Estimates, from a fitted model

# ML-estimated fusion temperature [kelvins]; ML-estimated average atomic volume [Å³]; ML-estimated Debye temperature θ_D [kelvin]; ML-estimated shear modulus [GPa]
IrSn2Mn5Lu2Tm4 | 1509, 21.2, 250, 44
CaTi | 1232, 28.2, 271, 17
Na3LaI6 | 776, 39.9, 127, 6.3
potassium zirconium iodide (K2ZrI6) | 897, 41.4, 116, 6.0
BISe | 643, 29.2, 146, 8
Cs6Bi2Se3I24 | 644, 44.7, 96.9, 5.3
KCl0.1Br0.9 | 965, 35.5, 174, 7.9
F | 78.0, 15.15, 157, 3.5
Sr3As2 | 1797, 32.3, 228, 20
NaTi6N5O9 | 1510, 11.97, 559, 60
Co7Ir | 1699, 11.56, 413, 90
cesium potassium chloride (Cs0.47K0.53Cl) | 930, 34.7, 177, 9
Ni4N2O9 (P-3c1) | 1271, 9.80, 495, 53
Ga2Co | 1082, 14.31, 411, 70
Al2BaGeSe6 | 1220, 26.6, 223, 19
potassium terbium fluoride (K3TbF6) | 1297, 18.72, 290, 17
EuRb3Cl6 (Fm-3m) | 994, 35.3, 154, 7.3
copper aluminum selenide (Cu1.42Al0.58Se1.9) | 1225, 21.0, 236, 20
samarium gallium oxide (SmGaO3) | 2025, 11.34, 513, 90
rubidium thulium bromide (Rb3TmBr6) | 1034, 38.7, 129, 6.6
ZrFe intermetallic | 1805, 16.30, 391, 65
MgPt2 | 1817, 15.86, 268, 64
tin lead germanide (Sn4PbGe3) | 619, 30.1, 216, 25
LiMg4B3N6 | 1563, 10.99, 638, 53
zinc sulfide (ZnS4) | 678, 22.2, 252, 14
ZrGa6Fe6 intermetallic | 1408, 13.93, 409, 71
TaV5Fe3Pd2 | 1628, 13.59, 391, 80
InPt2 | 1520, 16.68, 228, 58
magnesium selenide (MgSe2) | 1217, 22.3, 300, 31
GeTe3Hg4 | 710, 29.8, 130, 14
zinc cadmium selenide (Zn0.95Cd0.05Se) (Fm-3m) | 1397, 20.3, 269, 33
F6K3Sc | 1269, 17.24, 342, 18